Neural-network predictions for known or invented materials

Calculations on tetragonal Li2HgBr4 in No. 82 with ML-r2SCAN + SOC yield a conduction spin splitting coefficient α of 0.0736 eV Å.